Surrogate-model predictions (not first-principles results).

Calculations on Sr3Pt2TiO9 [P-3m1] with ML-r2SCAN+U yield a formation energy from the elements of -2.37 eV/atom. Calculations on KInSb2S4O16 [Ama2] with ML-DFT-r2SCAN yield a static relative permittivity of 15.6. With ML-DFT-HSE06, we obtain for an O-on-P substitution (O_{P}) in Mg2SnSiP4 [I-4] (remark: further charges may be stable) a trap level E_t − E_v (+/0) of 0.99 eV. With ML-r2SCAN+rVV10 with HSE06 band edges, we obtain for CrO2(100) on K2SnCl6(100) (remark: this method failed a lab check) a Φ_Bn of 2.64 eV.